Surrogate-model predictions

theta-Al2O3, substitutional I on the O sublattice paired with an extra, interstitial Cu atom / ML-HSE06 (remark: shallow levels aren't counted) / transition level above valence band (+4/+3): 0.09 eV
polar orthorhombic HfO2, nickel replacing a hafnium atom paired with a Fe_i interstitial / ML-HSE06 (remark: shallow levels aren't counted) / E(-3/-4) − E_VBM: 5.68 eV
rhombohedral LaAlO3 (R-3c), Ti on the La sublattice adjacent to the Ca_La substitutional defect / ML-estimated HSE06 (remark: shallow levels aren't counted) / +2/+1 thermodynamic level (from VBM): 0.02 eV
molybdenite (MoS2) (P63/mmc), Ti at a site normally held by Mo as a nearest neighbour of substitutional Si on the Mo site / estimated HSE06 (remark: shallow levels aren't counted) / 0/-1 ionization level above the VBM: 0.06 eV
β-Ga2O3, nearest-neighbour configuration of a single O interstitial and the B-on-Ga substitution / estimated HSE06 (remark: shallow levels aren't counted) / position of the +1/0 level above the VBM: 1.6 eV
low quartz (SiO2), nearest-neighbour configuration of N at an interstitial site and one Sc atom in place of a host Si atom / ML-predicted HSE06 (remark: shallow levels aren't counted) / position of the +2/+1 level above the VBM: 0.47 eV
h-BN (P63/mmc), C_N-Fe_B pair / ML-estimated HSE06 (remark: shallow levels aren't counted) / energy of the 0/-1 transition above the valence band top: 2.95 eV
4H-SiC, S-on-C substitution and an interstitial Na atom on neighbouring sites / ML-predicted HSE06 (remark: shallow levels aren't counted) / transition level above valence band (+3/+2): 1.91 eV